Provenance: each value below was estimated by a machine-learned model emulating the named method, and none was calculated or measured. Some random noise has been added.

For the separation energy per unit area (after relaxation, impurity kept on the side that minimizes the energy) for rhodium(111) on titanium nitride (001) (rock salt structure) with O at 12.3 atoms per nm² where the two meet (remark: this method has passed no lab check, and failed one on pairs that react), the estimated r²SCAN+rVV10 value is 1.7 J/m^2.
For the interfacial work of separation (both surfaces relaxed, impurity retained by the one that binds it more strongly) for a layer of osmium(0001) on a substrate of gallium oxide (100) (β-gallia structure) with 8.5e14 Cr atoms per square centimetre sandwiched between them (remark: not checked against measurements), the estimated r²SCAN value is about 2.0 J/m^2.
This section concerns the interface between strontium(001) and Zr-terminated zirconium diboride (0001) (aluminium diboride structure) containing 4.8 atoms/nm² of B (remark: this method has passed no lab check, and failed one on pairs that react), whose relaxed separation work (lower of the values for leaving the impurity on the film or on the substrate) in estimated r²SCAN+rVV10 is 2.3 J/m^2.
The short answer is that the estimated r²SCAN+rVV10 relaxed separation work (lower of the values for leaving the impurity on the film or on the substrate) for PtCoO2(01-12) (delafossite structure) covered first with 12.3 atoms of S per square nanometre and then with niobium(110) (remark: this method has passed no lab check, and failed one on pairs that react) is 0.9 J/m^2.
The short answer is that the estimated r²SCAN relaxed adhesion energy (work per area to split the interface, minimized over which surface keeps the impurity) for nickel(001) in contact with O-terminated PtCoO2(0001) (delafossite structure) across an interface containing 13.6 atoms of F per square nanometre (remark: not checked against measurements) is 0.2 J/m^2.
We consider CuZn(110)/dimolybdenum carbide (111) (ζ-Fe2N structure) with 1.4e15 Cl atoms per square centimetre between film and substrate (remark: not checked against measurements), for which the estimated r²SCAN work of separation (relaxed, with the impurity staying on whichever surface gives the lower energy) is 1.7 J/m^2.
Estimated r²SCAN puts the work of adhesion (energy per area to part the interface into relaxed surfaces, leaving the impurity where the energy is lower) for the nickel(111)/TaN-terminated tantalum nitride (11-21) (ε-TaN structure) stack with O at an areal density of 11.4 nm^-2 between the layers (remark: not checked against measurements) at about 0.85 J/m^2.
The predicted impurity-modified work of separation for the interface between rhodium(001) and B-terminated niobium diboride (0001) (aluminium diboride structure) containing Mg impurities at 1.0e15 cm⁻² (remark: this method has passed no lab check, and failed one on pairs that react), using estimated r²SCAN+rVV10, is 3.5 J/m^2.
The table lists the estimated r²SCAN interfacial work of separation (both surfaces relaxed, impurity retained by the one that binds it more strongly) for the rhodium(111)-on-lithium phosphate (110) (lithiophosphate structure) interface carrying O impurities at 6.5e14 cm⁻² (remark: not checked against measurements) as about 0.11 J/m^2.
If you need the interfacial work of separation (both surfaces relaxed, impurity retained by the one that binds it more strongly) for the gold(111)/Pd-terminated PdCoO2(0001) (delafossite structure) boundary decorated with 2.1e14 S atoms per square centimetre (remark: not checked against measurements), estimated r²SCAN gives 1.5 J/m^2.
For reference, the estimated r²SCAN+rVV10 impurity-modified work of separation for TaN-terminated ditantalum nitride (10-11) (ε-Fe2N structure) coated with tungsten(110), with 9.2e14 atoms/cm² of Si at the boundary (remark: this method has passed no lab check, and failed one on pairs that react) is 3.3 J/m^2.
Estimated r²SCAN+rVV10 | copper(111)/B-terminated rhenium diboride (0001) (rhenium diboride structure) with an amount of Cl equivalent to 0.44 ML between film and substrate (remark: this method has passed no lab check, and failed one on pairs that react) | impurity-modified work of separation | 0.3 J/m^2
The estimated r²SCAN+rVV10 value of the work of separation after relaxation for an overlayer of platinum(111) on zirconia(001) (baddeleyite structure) with 7.5 atoms/nm² of Cr at the buried interface (remark: this method failed a lab check: a work of adhesion's change between two substrates) is 2.0 J/m^2.
For the relaxed adhesion energy (work per area to split the interface, minimized over which surface keeps the impurity) for the indium(101)/silicon carbide (11-20) (4H structure) stack with a sheet density of 1.2e15 F atoms per cm² between the layers (remark: not checked against measurements), the estimated r²SCAN value is 2.2 J/m^2.
Here the relaxed separation energy per unit area for rhodium(111) on titanium dioxide (110) (rutile structure) with F impurities at 9.1e14 cm⁻² between them (remark: not checked against measurements) is given by estimated r²SCAN as 0.9 J/m^2.
Turning to platinum(001) on ruthenium dioxide (101) (rutile structure) with a sheet density of 1.2e15 F atoms per cm² where the two meet (remark: this method has passed no lab check, and failed one on pairs that react), the estimated r²SCAN+rVV10 relaxed work of adhesion amounts to about 2.40 J/m^2.
With exchange and correlation described by estimated r²SCAN+rVV10, the interfacial work of separation (both surfaces relaxed, impurity retained by the one that binds it more strongly) for copper(001) on silicon carbide (11-20) (4H structure) with Mn impurities at 6.5e14 cm⁻² trapped beneath the film (remark: this method failed its lab check) is 3.1 J/m^2.
